# Predictions of a model fitted to DFT for known or invented materials (not first-principles results)

At the ML-r2SCAN level, hexagonal HfHgGa in P-62c, no. 190 shows a bulk resistivity at room temperature of 93 μΩ cm.
At the ML-PBEsol level, hexagonal Cr7RuRh7W in P-6m2, no. 187 shows a bulk resistivity at room temperature of 43 μΩ cm.
At the ML-r2SCAN level, monoclinic Ba2GaSnP in P21/m, no. 11 shows a bulk resistivity at room temperature of 112 μΩ cm.
According to ML-r2SCAN, tetragonal Lu3Rh2Cd in P4/mmm, no. 123 has a bulk resistivity at room temperature of 11 μΩ cm.
At the ML-PBEsol level, orthorhombic Ag5Pt in Cmmm, no. 65 shows a bulk resistivity at room temperature of 2.7 μΩ cm.
At the ML-r2SCAN level, cubic Hf4BeC2 in I-43m, no. 217 shows a bulk resistivity at room temperature of 61 μΩ cm.
According to ML-PBEsol, La9In2Ir3Rh4S in Cmcm has a bulk resistivity at room temperature of 121 μΩ cm.
According to ML-r2SCAN, orthorhombic Ca6Nb6V5Ge3BSe2 in Cmmm, no. 65 has a bulk resistivity at room temperature of 66 μΩ cm.